Machine-learning estimates, not calculations

formula, space group, case, theory, result
ordered Hf0.5Zr0.5O2, "Pc, No. 7", "sodium–iron defect pair (Na(Hf)–Fe(i)), an ordered alloy", ML-estimated HSE06, binding energy (positive if they attract) (between neutral defects) 6.57 eV
anatase TiO2, I41/amd, "Fe on Ti's site next to interstitial vanadium (V, which isn't a vacancy)", ML-predicted HSE06, binding energy (positive if they attract) (Fe_Ti(-1) + vanadium_i(+3) → Fe_Ti–vanadium_i(+2)) 0.59 eV
bixbyite In2O3, Ia-3, Ca on In's site next to Zr on In's site, surrogate HSE06, binding energy (positive if they attract) (between neutral defects) 2.53 eV
diamond (carbon), -, cobalt–fluorine defect pair (Co(i)–F(i)), ML-HSE06, binding energy (positive if they attract) (Co_i(0) + F_i(-1) → Co_i–F_i(-1)) 0.73 eV
monoclinic HfO2, P21/c, Re on Hf's site next to interstitial Li, ML-predicted HSE06, binding energy (positive if they attract) (Re_Hf(0) + Li_i(+1) → Re_Hf–Li_i(+1)) 0.18 eV
α-alumina, "R-3c, No. 167", germanium–fluorine defect pair (Ge(Al)–F(i)), ML-HSE06, binding energy (positive if they attract) (Fermi level at mid-gap) 0.58 eV
2H-molybdenum disulfide, "P63/mmc, No. 194", copper–lithium defect pair (Cu(Mo)–Li(i)), ML-predicted HSE06, binding energy (positive if they attract) (Cu_Mo(-1) + Li_i(+1) → Cu_Mo–Li_i(0)) 0.69 eV
ZnO (zinc oxide), -, chlorine–zinc defect pair (Cl(O)–Zn(i)), surrogate HSE06, binding energy (positive if they attract) (between neutral defects) -0.62 eV
4H-silicon carbide, "P63mc, No. 186", gallium–tin defect pair (GaSi–SnC), ML-HSE06, binding energy (positive if they attract) (Ga_Si(-1) + Sn_C(+2) → Ga_Si–Sn_C(+1)) 1.47 eV
monoclinic gallium oxide, -, lanthanum–lithium defect pair (La(Ga)–Li(i)), ML-predicted HSE06, binding energy (positive if they attract) (Fermi level at mid-gap) 0.14 eV
bixbyite yttrium oxide, -, tin–oxygen defect pair (Sn(Y)–O(i)), ML-predicted HSE06, binding energy (positive if they attract) (Sn_Y(+1) + O_i(-2) → Sn_Y–O_i(-1)) 0.56 eV
zinc-blende InP, F-43m, Li on In's site next to Mn on In's site, estimated HSE06, binding energy (positive if they attract) (Li_In(-1) + Mn_In(+1) → Li_In–Mn_In(0)) 0.54 eV
rhombohedral lanthanum aluminate, "R-3c, No. 167", lanthanum–vacancy defect pair (LaAl–VAl), ML-HSE06, binding energy (positive if they attract) (La_Al(0) + v_Al(+2) → La_Al–v_Al(+2)) 0.95 eV
cubic boron nitride, -, phosphorus–copper defect pair (P(B)–Cu(i)), ML-HSE06, binding energy (positive if they attract) (Fermi level at the conduction band's bottom) 2.21 eV
α-quartz SiO2, P3221, As on Si's site next to interstitial Cu, ML-HSE06, binding energy (positive if they attract) (As_Si(-1) + Cu_i(-1) → As_Si–Cu_i(-2)) 0.26 eV
tungstenite (tungsten disulfide), "P63/mmc, No. 194", beryllium–chlorine defect pair (BeW–ClS), ML-HSE06, binding energy (positive if they attract) (Be_W(-1) + Cl_S(+1) → Be_W–Cl_S(0)) 1.42 eV
GaP (gallium phosphide), -, beryllium–yttrium defect pair (BeGa–YGa), ML-predicted HSE06, binding energy (positive if they attract) (Be_Ga(-1) + Y_Ga(0) → Be_Ga–Y_Ga(-1)) 0.15 eV
bixbyite scandium oxide, -, selenium–carbon defect pair (Se(O)–C(i)), ML-HSE06, binding energy (positive if they attract) (Se_O(0) + C_i(+1) → Se_O–C_i(+1)) 0.44 eV
CuAu-I ordered InGaAs2, P-4m2, "Mg on Ga's site next to interstitial Be, an ordered alloy", ML-HSE06, binding energy (positive if they attract) (Mg_Ga(-1) + Be_i(+2) → Mg_Ga–Be_i(+1)) 0.83 eV
GaN (gallium nitride), -, fluorine–gallium defect pair (F(i)–Ga(i)), estimated HSE06, binding energy (positive if they attract) (between neutral defects) 3.63 eV
β-silicon nitride, -, magnesium–yttrium defect pair (MgSi–YSi), ML-predicted HSE06, binding energy (positive if they attract) (Mg_Si(0) + Y_Si(0) → Mg_Si–Y_Si(0)) 1.19 eV
ZrSiO4 (zirconium silicate), "I41/amd, No. 141", hydrogen–sodium defect pair (H(i)–Na(i)), ML-predicted HSE06, binding energy (positive if they attract) (H_i(+1) + Na_i(+1) → H_i–Na_i(+2)) -0.2 eV
monoclinic ZrO2, P21/c, Li on Zr's site next to W on Zr's site, surrogate HSE06, binding energy (positive if they attract) (Li_Zr(-3) + W_Zr(+1) → Li_Zr–W_Zr(-2)) 0.9 eV
Si (silicon), -, nitrogen–manganese defect pair (N(Si)–Mn(i)), estimated HSE06, binding energy (positive if they attract) (between neutral defects) 2.29 eV
zinc-blende GaAs, F-43m, Li on Ga's site next to Sr on Ga's site, surrogate HSE06, binding energy (positive if they attract) (Li_Ga(-1) + Sr_Ga(-1) → Li_Ga–Sr_Ga(-2)) 0.2 eV
Cu2O (cuprous oxide), "Pn-3m, No. 224", fluorine–sodium defect pair (FO–NaCu), ML-HSE06, binding energy (positive if they attract) (F_O(0) + Na_Cu(0) → F_O–Na_Cu(0)) 0.47 eV
Ge (germanium), -, lutetium–hydrogen defect pair (Lu(Ge)–H(i)), ML-estimated HSE06, binding energy (positive if they attract) (between neutral defects) 1.59 eV
CdTe (cadmium telluride), -, silver–barium defect pair (AgCd–BaCd), ML-estimated HSE06, binding energy (positive if they attract) (Fermi level at the valence band's top) 0.1 eV
hexagonal lanthanum oxide, "P-3m1, No. 164", germanium–tin defect pair (GeLa–SnLa), ML-predicted HSE06, binding energy (positive if they attract) (Ge_La(-1) + Sn_La(-1) → Ge_La–Sn_La(-2)) 0.33 eV
InGaZnO4 (IGZO), "P2/m, No. 10", "germanium–lithium defect pair (GeGa–LiGa), an ordered alloy", ML-predicted HSE06, binding energy (positive if they attract) (Ge_Ga(+1) + Li_Ga(-1) → Ge_Ga–Li_Ga(0)) 0.57 eV
AlN (aluminum nitride), -, manganese–scandium defect pair (MnAl–ScAl), estimated HSE06, binding energy (positive if they attract) (Fermi level at the valence band's top) 0.04 eV
tetragonal strontium titanate, -, beryllium–vacancy defect pair (BeTi–VTi), estimated HSE06, binding energy (positive if they attract) (Fermi level at the host's own trapped hole's level) 0.89 eV